Estimates, from a fitted model

For each compound: ML-estimated volume per atom [Å³]; ML-estimated enthalpy of formation [eV/atom]; ML-estimated Debye temperature [K]; ML-estimated temperature of fusion [K]; ML-estimated thermal conductivity k [W/(m K)]
ScInGd<sub>0.06</sub>Sb<sub>1.94</sub>O<sub>6</sub> = 14.7, -2.20, 330, 1400, 2.17
ZnH6Si5N2O5 = 11.9, -1.51, 390, 712, 2.82
Yb<sub>3</sub>Ir<sub>2</sub> (P4/mbm, no. 127) = 22, -0.65, 170, 1546, 6.9
RbYAs<sub>2</sub>O<sub>7</sub> = 16.3, -2.28, 330, 1416, 2.04
Cs<sub>0.94</sub>K<sub>0.06</sub>O<sub>1.87</sub> = 24, -1.01, 140, 719, 0.89
CEu<sub>2</sub>O<sub>7</sub>V = 11.9, -2.83, 420, 1604, 3.37
SrSi<sub>2</sub>B<sub>2</sub> = 15.5, -0.33, 590, 1727, 14.2
K<sub>9</sub>Mg<sub>6</sub>C<sub>8</sub>O<sub>24</sub>F<sub>5</sub> = 12.8, -2.40, 460, 1169, 1.89
CrSiH<sub>8</sub>S<sub>6</sub>O<sub>4</sub> (P2<sub>1</sub>/c, no. 14) = 14.2, -0.91, 290, 554, 1.58
NaAlS<sub>3</sub>Br<sub>4</sub>N<sub>6</sub> = 23, -0.18, 170, 473, 1.40
SrYGaO<sub>4</sub> = 13.8, -3.19, 470, 1986, 3.12
BaNd<sub>2</sub>Si<sub>3</sub>Se<sub>10</sub> = 26, -1.33, 220, 1302, 0.62
Cs3CoNCl4O3 = 26, -1.50, 150, 663, 0.70
H<sub>4</sub>Pb<sub>3</sub>Si<sub>4</sub>N<sub>4</sub>O<sub>4</sub> = 13.4, -1.25, 320, 1028, 2.82
GaH<sub>11</sub>S<sub>3</sub>C<sub>6</sub>I<sub>2</sub> = 14.7, -0.09, 180, 446, 1.62
NaAsH<sub>2</sub>SO<sub>3</sub> = 13.5, -1.22, 300, 576, 1.16
C<sub>8</sub>H<sub>6</sub>N<sub>4</sub>FS = 11.0, 0.04, 260, 485, 1.97
PtC5I2H3NCl2 = 19.0, -0.08, 160, 555, 1.89
Cr<sub>3</sub>PSi (I4/mcm, no. 140) = 12.4, -0.43, 550, 1635, 5.1
Hf<sub>8</sub>H<sub>7</sub>ClO<sub>2</sub>Ru = 11.9, -1.10, 320, 1656, 13.8
La<sub>6</sub>TeO<sub>12</sub> = 15.8, -3.36, 390, 2368, 2.37
W0.5Mo0.5Si4 = 13.9, -0.27, 650, 1873, 18.7
Br<sub>6</sub>C<sub>10</sub>H<sub>6</sub>MnO<sub>2</sub> = 17.0, -0.28, 170, 538, 1.86
KPt<sub>4</sub>B<sub>3</sub>O<sub>9</sub> = 12.8, -1.53, 280, 1275, 7.3